Machine-learning estimates, not calculations

## alpha-Al2O3, As substituting for Al adjacent to the Ca_Al substitutional defect
ML-predicted HSE06 results
binding energy (positive if they attract) (Fermi level at the conduction band's bottom): -0.53 eV

## 4H-SiC [P63mc], O in place of one Si atom beside substitutional As on the Si sublattice
surrogate HSE06 results
remark: shallow levels aren't counted
transition level above valence band (0/-1): 2.54 eV

## wurtzite AlN [P63mc], complex of Ca substituting for Al and interstitial Mn at nearest-neighbour separation
estimated HSE06 results
remark: shallow levels aren't counted
ε(0/-1) above the valence band maximum: 3.87 eV

## alpha-quartz SiO2 [P3221], interstitial Cr with the Ga_Si substitutional defect as its nearest neighbour
estimated HSE06 results
neutral binding energy: 4.94 eV

## monoclinic ZrO2 [P21/c], 1NN complex of W occupying one Zr site with Ni on the Zr sublattice
ML-estimated HSE06 results
remark: shallow levels aren't counted
0/-1 charge-state transition energy above the VBM: 3.41 eV

## HfO2, Pd_int carrying total charge +2, polar orthorhombic
ML-estimated HSE06 results
migration barrier: 2.34 eV

## CoSi2 [Fm-3m], Au on Si moving with a neighbouring V_Si, fluorite-type
estimated r2SCAN results
activation energy for migration: 1.86 eV

## rhombohedral LaAlO3, complex of B replacing a La atom and a Cu interstitial
ML-predicted HSE06 results
remark: shallow levels aren't counted
position of the -1/-3 level above the VBM: 4.86 eV

## hexagonal La2O3, 1NN complex of substitutional Si on the La site with interstitial N
ML-HSE06 results
remark: shallow levels aren't counted
E(+3/+2) − E_VBM: 2.06 eV

## GeO2 [P42/mnm], vacancy-mediated tungsten diffusion, rutile, on Ge's site, paired with a vacancy of Ge, charge -2
estimated r2SCAN results
activation energy for migration: 3.5 eV

## wurtzite GaN [P63mc], nearest-neighbor pair of interstitial N and substitutional Sc on the Ga sublattice
ML-HSE06 results
energy released by the reaction Sc_Ga(0) + N_i(-1) → Sc_Ga–N_i(-1): 0.68 eV

## zinc-blende InP, vacancy left by a missing In atom and substitutional Li on the In site on neighbouring sites
ML-predicted HSE06 results
remark: shallow levels aren't counted
thermodynamic -3/-4 level above the valence band: 1.3 eV